At the ML-r2SCAN+rVV10 with HSE06 band edges level, a cubic TiN(100) contact on cubic RuSe2(100) (remark: this method failed a lab check) shows an electron barrier of -0.2 eV.